Properties predicted by machine learning for possibly hypothetical materials (not first-principles results).

formula	space group	case	method	remark	result
TaRh intermetallic	Fd-3m, #227	(110) facet	an ML model of the study of adsorption in HSE06 (starting from r2SCAN+rVV10's structures)	-	energy of hydrogen adsorption with the Heyd–Scuseria–Ernzerhof (HSE06) functional -0.94 eV
CsSbPSe	C2/m	-	ML-DFT-r2SCAN	-	electronic dielectric constant 6.78
Zn6HgBr15Cl5(100) surface	P2_1/c, #14	-	ML-DFT-r2SCAN	-	ionisation energy 6.90 eV
TaN(100) contact to 1L phosphorene	-	-	ML-r2SCAN+rVV10 with HSE06 band edges	this method failed a lab check	Schottky barrier height for electrons 0.36 eV
rubidium mercury carbide Rb2HgC	Fm-3m, #225	-	ML-r2SCAN+rVV10	-	electron effective mass m* 0.53 m₀
Nb2O5-Na2O-SiO2 glass (31.9 mol% Na2O and 23 mol% SiO2, balance Nb2O5)	-	-	ML-DFT-r2SCAN	a learned potential made the glass	zero-frequency dielectric constant 13.8
melt-quenched amorphous Ge19As40Se34S7	-	-	ML-r2SCAN+D3	a learned potential made the glass	predicted E_g (without band tails) 1.51 eV
TiAl(101) on VB(101) (CrB structure)	-	-	ML-r2SCAN+rVV10	this method failed a lab check	separation work 4.20 J m⁻²
BaSi6ON8	Imm2, #44	point defect C_{N}	ML-DD-RSH-CAM	further charges may be stable	(-/0) acceptor level above the valence band 2.44 eV
zirconium cobalt carbide Zr4Co2C	Fd-3m, #227	-	ML-DFT-r2SCAN	-	ΔE_f -0.40 eV per atom
Be2ZnGe3As6(120) surface	Pna2_1, #33	-	ML-DFT-r2SCAN	-	ionisation energy 5.17 eV
Cu2BeGeS4	I-42m, #121	point defect V_{S}⁰, at the S-rich extreme	ML-DFT-r2SCAN	-	E_f 2.20 eV
cesium thallium indium fluoride Cs2TlIn3F12	R-3m, #166	-	ML-DFT-r2SCAN	-	electronic dielectric constant 2.33
LaYIn4 intermetallic	F-43m, #216	-	ML-DFT-r2SCAN	-	bulk modulus 61 GPa
Sb5InAs(112) surface	P4/mmm, #123	-	an ML model of the study of adsorption in HSE06 (starting from r2SCAN's structures)	-	energy of oxygen adsorption with the Heyd–Scuseria–Ernzerhof (HSE06) functional 0.89 eV
melt-quenched amorphous (Al2O3)0.773(ZrO2)0.182(La2O3)0.045	-	-	ML-DFT-r2SCAN	a learned potential made the glass	zero-frequency dielectric constant 10.9
Sr2Zn3GaS4	P-4m2	-	ML-DFT-r2SCAN	-	predicted band gap E_g 0.00 eV
Na2Sr2(CO3)3	Amm2, #38	-	ML-DFT-r2SCAN	-	m_h 3.7 m₀
Zr	P6/mmm, #191	Al as a dilute alloying solute	ML-DFT-r2SCAN	-	solution energy relative to the elemental solute -0.75 eV
CaZrCdCu2GeS7	P2	S vacancy	ML-r2SCAN with HSE06 band edges	further charges may be stable	(-/0) acceptor level above the valence band 1.77 eV
cesium barium tungsten nitride CsBaWN3	C2/c, #15	-	ML-DFT-r2SCAN	-	ΔE_f -0.89 eV per atom
GaAs0.6875Sb0.3125/Sn on GaAs(001)	-	-	ML-HSE06 + spin-orbit coupling	this method failed a lab check	conduction band discontinuity ΔE_c (positive if higher in the second layer) -0.08 eV
BaSrPrNbO6	P-1, #2	-	ML-r2SCAN+rVV10	-	bulk modulus 140 GPa
palladium manganese antimonide Pd2MnSb	I4/mmm, #139	-	ML-DFT-r2SCAN	-	free-carrier plasma frequency 4.80 eV
MgCd3Te4	P-43m	interstitial Cd	ML-r2SCAN+rVV10 with HSE06 band edges	further charges may be stable	(0/+) donor level above the valence band 1.68 eV
amorphous Zr47Al28Ti25 oxide	-	-	ML-r2SCAN+rVV10	a learned potential made the glass	volumetric mass density 4.57 g/cm3
junction between In0.1875Al0.625Ga0.1875As0.5P0.5 and In0.25Ga0.75As0.125P0.875 grown on GaAs(001)	-	-	ML-HSE06 + spin-orbit coupling	this method failed a lab check	valence band discontinuity ΔE_v (positive if higher in the first layer) -0.21 eV
MgAuZn2 intermetallic	F-43m, #216	-	ML-DFT-r2SCAN	-	predicted band gap E_g 0.00 eV
amorphous S79Zn21 oxide	-	-	ML-r2SCAN+rVV10	a learned potential made the glass	formation energy relative to the pure elements -1.75 eV per atom
F impurity in Al at T = 600 K	-	-	ML-DFT-r2SCAN	-	grain boundary segregation free energy -0.75 eV
interface between Bi(0001) and YF3(111)	-	-	ML-r2SCAN+rVV10 with HSE06 band edges	-	Schottky barrier height for electrons 4.25 eV
Na4MgCl6	R-3c	-	ML-r2SCAN+rVV10	-	isotope-pure κ_ph at room temperature, averaged over directions (BTE, r2SCAN) 0.93 W/mK